Formula & Functional & Remark & Density ρ [g/cm³] \\
\hline
a-P–Si–O–N (18 at.% P, 17.2 at.% Si, 35.6 at.% O and 29.2 at.% N) & ML-r2SCAN+rVV10 & a learned potential made the glass & 2.76 \\
CaTiMo metallic glass (atomic ratio Ca:Ti:Mo = 74:18:8) & ML-r2SCAN meta-GGA & a learned potential made the glass & 2.11 \\